{"compound": "cubic BaSnO3(100)/rhombohedral CrGeTe3(0001) stack", "method": "ML-r2SCAN+rVV10", "potential step due to the interface dipole [eV]": 0.48}